Machine-learning estimates, not calculations

Q: What does estimated r2SCAN+rVV10 give for P4/mmm FePd(001) on Fm-3m PaN(111)?
A: The work of separation per unit area is 3.93 J/m2.

Q: What does estimated r2SCAN+rVV10 give for a film of tetragonal Nb3B2(100) on cubic ScPt3(100)?
A: The work of separation per unit area is 4.72 J/m2.

Task: estimate the estimated r2SCAN+rVV10 result for a film of rutile-type RuO2(100) on rhombohedral TlBiTe2(0001) (remark: this method failed a lab check: work of separation).
Answer: work of separation per unit area 0.75 J/m2

Q: What does estimated r2SCAN+rVV10 give for a film of cubic Fe(110) on rhombohedral B6P(01-12) (remark: this method failed a lab check: work of separation)?
A: The work of separation per unit area is 3.5 J/m2.

Task: estimate the estimated r2SCAN+rVV10 result for a film of tetragonal CsAgO(110) on monoclinic BiO2(100).
Answer: work of separation per unit area 0.71 J/m2

Q: What does estimated r2SCAN+rVV10 give for a film of face-centered cubic Rh(110) on GdFeO3-type SrRuO3(100)?
A: The work of separation per unit area is 2.59 J/m2.

Q: What does estimated r2SCAN+rVV10 give for a film of hexagonal Zr(10-10) on CrSi2-type TaGe2(10-10)?
A: The work of separation per unit area is 4.6 J/m2.

Task: estimate the estimated r2SCAN+rVV10 result for P63/mmc Zr(10-10) on Pm-3m AuZn(110).
Answer: work of separation per unit area 3.23 J/m2